Machine-learning estimates, not calculations

Pm-3m SrMg(110) on Fm-3m Co2FeAl(110) by ML-r²SCAN+rVV10 → work of separation (WoS) 2.34 J/m^2
cubic LuMg(100)/tetragonal AgLaOS(001) by ML-r²SCAN+rVV10 (remark: this method failed a lab check: work of separation) → work of separation (WoS) 3.13 J/m^2
P-62m Pt2Ge(10-11) on Im-3m Li(100) by ML-r²SCAN+rVV10 → work of separation (WoS) 2.7 J/m^2
rutile IrO₂(101)/monoclinic ZnSiO₃(100) by ML-r²SCAN+rVV10 (remark: this method failed a lab check: work of separation) → work of separation (WoS) 1.45 J/m^2
enargite-type Cu₃PSe₄(010)/wurtzite-stannite Cu₂MgSiSe₄(010) by ML-r²SCAN+rVV10 → work of separation (WoS) 0.69 J/m^2
anatase-structured TiO₂(101) covered by Rh(111) by ML-r²SCAN+rVV10 (remark: this method failed a lab check: a work of adhesion's change between two substrates) → interfacial cleavage energy 1.2 J/m^2
F-43m InAs(110) on Imma Zn2SnO4(010) [spinel (110)] by ML-r²SCAN+rVV10 → work of separation (WoS) 1.59 J/m^2
cubic In₂O₃(110)/cubic BeS(110) by ML-r²SCAN+rVV10 → work of separation (WoS) 2.26 J/m^2